Estimated by a model fitted to DFT

[ML-r2SCAN] SiC, substitutional In on the Si sublattice diffusing with a Si vacancy with charge 0, 4H: migration barrier = 5.82 eV